ML-DFT-LDA predicts that the (11-20) surface of Sc4CoPd2Ag (R-3m) has an E_vac − EF of 4.0 eV. ML-r²SCAN+rVV10 predicts that a VN (100) contact to ML ZrS2 has a rigid work of separation of 0.9 J/m². ML-r²SCAN predicts that amorphous Si50Sr36La14 oxide (remark: a learned potential made the glass) has an energy of formation per atom of -3.2 eV per atom. ML-HSE predicts that the point defect C_O in Ni5Te2Se3O15 (#7) (remark: further charges may be stable) has a trap level Et − Ev (0/1+) of 2.0 eV.